Estimates, from a fitted model

Ba₂HfO₄ has an ML-estimated highest phonon frequency of 610 cm⁻¹ at room temperature. Rb₂NaBiCl₆ has an ML-estimated highest phonon frequency of 260 cm⁻¹ at room temperature.